Q: What does ML-r²SCAN with HSE06 band edges give for a missing sodium atom in Co<sub>2</sub>NaS<sub>2</sub> (#62) (in the growth that favours it most) (remark: further charges may be stable)?
A: The formation energy at the VBM for charge state 0 is 0.7 eV.

Task: estimate the ML-r²SCAN with HSE06 band edges result for a strontium atom occupying a mercury lattice site in AlHg<sub>2</sub>AgS<sub>4</sub> (#121) (in the growth that favours it most) (remark: further charges may be stable).
Answer: formation energy at the VBM for charge state 0 0.8 eV

Task: estimate the ML-r²SCAN with HSE06 band edges result for an interstitial hydrogen atom in Al<sub>2</sub>GaAs<sub>3</sub> (#9) (in the growth that favours it most) (remark: further charges may be stable).
Answer: formation energy at the VBM for charge state 0 2.6 eV

Task: estimate the ML-r²SCAN with HSE06 band edges result for a missing calcium atom in ZnCa<sub>3</sub>O<sub>4</sub> (#217) (in the growth that favours it most) (remark: further charges may be stable).
Answer: formation energy at the VBM for charge state 0 3.5 eV

Task: estimate the ML-r²SCAN+rVV10 with HSE06 band edges result for a tin atom occupying a tellurium lattice site in ZrCu<sub>2</sub>Te<sub>3</sub> (#12) (in the growth that favours it most) (remark: further charges may be stable).
Answer: formation energy at the VBM for charge state 0 1.8 eV

Task: estimate the ML-r²SCAN+rVV10 with HSE06 band edges result for antisite calcium on the scandium sublattice in ScAgCaSe<sub>3</sub> (#11) (in the growth that favours it most) (remark: further charges may be stable).
Answer: formation energy at the VBM for charge state 0 0.7 eV

Q: What does ML-r²SCAN with HSE06 band edges give for an aluminum atom occupying a germanium lattice site in Ag<sub>2</sub>GeS<sub>3</sub> (#36) (in the growth that favours it most) (remark: further charges may be stable)?
A: The formation energy at the VBM for charge state 0 is 1.0 eV.

Q: What does ML-r²SCAN with HSE06 band edges give for a chlorine atom occupying a selenium lattice site in Th<sub>2</sub>Se<sub>5</sub> (#60) (in the growth that favours it most) (remark: further charges may be stable)?
A: The formation energy at the VBM for charge state 0 is 1.6 eV.

Q: What does ML-r²SCAN with HSE06 band edges give for an arsenic atom occupying a tellurium lattice site in Ta<sub>2</sub>Ba<sub>4</sub>TeO<sub>12</sub> (#160) (in the growth that favours it most) (remark: further charges may be stable)?
A: The formation energy at the VBM for charge state 0 is 2.2 eV.

Task: estimate the ML-r²SCAN+rVV10 with HSE06 band edges result for Si on Be's site in Cu2BeSiO4 (I-42m) (in the growth that favours it most) (remark: further charges may be stable).
Answer: formation energy at the VBM for charge state 0 4.1 eV

Task: estimate the ML-r²SCAN+rVV10 with HSE06 band edges result for antisite potassium on the silver sublattice in TiAg<sub>2</sub>K<sub>2</sub>Te<sub>4</sub> (#21) (in the growth that favours it most) (remark: further charges may be stable).
Answer: formation energy at the VBM for charge state 0 1.2 eV

Q: What does ML-r²SCAN+rVV10 with HSE06 band edges give for In on Cd's site in CdSe (F-43m) (in the growth that favours it most) (remark: further charges may be stable)?
A: The formation energy at the VBM for charge state 0 is 0.2 eV.

Q: What does ML-r²SCAN+rVV10 with HSE06 band edges give for an arsenic atom occupying a tellurium lattice site in LaKTe<sub>2</sub> (#166) (in the growth that favours it most) (remark: further charges may be stable)?
A: The formation energy at the VBM for charge state 0 is 1.2 eV.

Q: What does ML-r²SCAN with HSE06 band edges give for an interstitial hydrogen atom in Y<sub>2</sub>O<sub>3</sub> (#167) (in the growth that favours it most) (remark: further charges may be stable)?
A: The formation energy at the VBM for charge state 0 is 2.7 eV.

Task: estimate the ML-r²SCAN+rVV10 with HSE06 band edges result for a thorium atom occupying a mercury lattice site in ordered Hg<sub>0.5</sub>Cd<sub>0.5</sub>Te (#156) (in the growth that favours it most) (remark: further charges may be stable).
Answer: formation energy at the VBM for charge state 0 1.9 eV

Q: What does ML-r²SCAN with HSE06 band edges give for a magnesium atom occupying a beryllium lattice site in ordered BeGeAs<sub>1.5</sub>P<sub>0.5</sub> (#5) (in the growth that favours it most) (remark: further charges may be stable)?
A: The formation energy at the VBM for charge state 0 is 0.6 eV.